Surrogate-model predictions

We ran ML-HSE06 on barium in place of one hafnium atom paired with lanthanum on the hafnium site in monoclinic HfO2 (remark: shallow levels aren't counted) and found that its thermodynamic charge transition level (-1/-3) from the valence band is 1.86 eV.
When a single B atom replacing Si with one F atom in place of a host C atom as its nearest neighbour in 4H-SiC is calculated with estimated HSE06 (remark: shallow levels aren't counted), the +1/0 charge-state transition energy above the VBM is 1.9 eV.
When La on Ga's site next to a vacancy of Sb in zinc-blende GaSb (F-43m) is calculated with ML-predicted HSE06, the binding energy, neutral complex from neutral partners is 0.97 eV.
When one Cr atom in an interstitial position adjacent to Cl substituting for O in quartz-type GeO2 is calculated with estimated HSE06 (remark: shallow levels aren't counted), the +2/+1 level relative to the VBM is 3.06 eV.
We ran ML-estimated HSE06 on N migration by the interstitial mechanism in MgO (Fm-3m) (rock-salt, charge -3) and found that its activation energy for migration is 2.04 eV.
We ran surrogate HSE06 on I substituting for O directly beside an extra Na atom between lattice sites in rhombohedral LaAlO3 (R-3c) and found that its binding energy (positive if they attract) (I_O(+3) + Na_i(+1) → I_O–Na_i(+4)) is -0.15 eV.
When Be on Si's site next to C on Si's site in β-Si3N4 is calculated with ML-HSE06, the complex binding energy, Be_Si(0) + C_Si(+1) → Be_Si–C_Si(+1) is 1.35 eV.
When an interstitial Ni atom and one Ni atom in an interstitial position side by side in Si-I is calculated with estimated HSE06, the neutral binding energy is 0.12 eV.
When Sn replacing a Ti atom beside substitutional Ba on the Ti sublattice in anatase TiO2 (I41/amd) is calculated with surrogate HSE06, the binding energy (positive if they attract) (between neutral defects) is 0.11 eV.
We ran surrogate HSE06 on C on Sn's site next to F on O's site in alpha-SnO and found that its energy gain upon C_Sn(+2) + F_O(+1) → C_Sn–F_O(+3) is 0.39 eV.
We ran ML-HSE06 on N on O's site next to interstitial Ni in ceria (CeO2) (Fm-3m) (remark: shallow levels aren't counted) and found that its transition level above valence band (+6/+5) is 0.98 eV.
When the vanadium interstitial adjacent to Ge on the Ca site in cubic calcium fluoride is calculated with ML-predicted HSE, the binding energy (positive if they attract) (Ge_Ca(0) + vanadium_i(+2) → Ge_Ca–vanadium_i(+2)) is 0.88 eV.
When Si on Ga's site next to interstitial Li in beta-Ga2O3 (C2/m) is calculated with ML-estimated HSE06, the fixed-charge binding energy (q = +2) is -0.36 eV.
When a Zr_B substitution next to a chlorine interstitial in bulk hexagonal BN is calculated with surrogate HSE06, the binding energy at E_F = mid-gap is 1.27 eV.
We ran ML-estimated HSE06 on mobile interstitial Se, q = +1 in Si2N2O (orthorhombic) and found that its migration barrier is 0.75 eV.
When the first-neighbour pair formed by C at a site normally held by Zn and the Re-on-Zn substitution in zinc-blende ZnS is calculated with ML-estimated HSE06, the charge-conserving binding energy for C_Zn(+2) + Re_Zn(+2) → C_Zn–Re_Zn(+4) is -1.21 eV.